Surrogate-model predictions for materials that may not exist (not calculations):

When CaTiF₆ [Fm3̄m] is calculated with ML-HSE06, the predicted band gap is 7.19 eV.
We ran ML-DD-r2SCANH with spin-orbit coupling on Li₃CuNb₄O₁₂ [P1] and found that its predicted band gap is 2.58 eV.
We ran ML-HSE06 on Rb2Cu2VS4 [Fmm2] and found that its predicted band gap is 1.62 eV.
When InRhO₃ [Pnma] is calculated with ML-HSE06, the predicted band gap is 2.13 eV.
When RbLiTlCl6 [P-31c] is calculated with ML-HSE06, the predicted band gap is 0.81 eV.
We ran ML-HSE06 on YNi(MoO4)(OH)3 [P21] and found that its predicted band gap is 4.45 eV.
We ran ML-HSE06 on BaAg₂TaPoS₃ [P1] and found that its predicted band gap is 0.30 eV.
We ran ML-HSE06 on HgCd₂Te₂S [Cmc2₁] and found that its predicted band gap is 1.15 eV.